These calculated values have been blurred a little, so none is exact

Compound, Space group, System, Theory, Migration barrier (along [0 0 1]) [eV]
ZrSiO4, I41/amd, "interstitially diffusing Cu in charge state +1, zircon-type", approximate HSE06, 0.19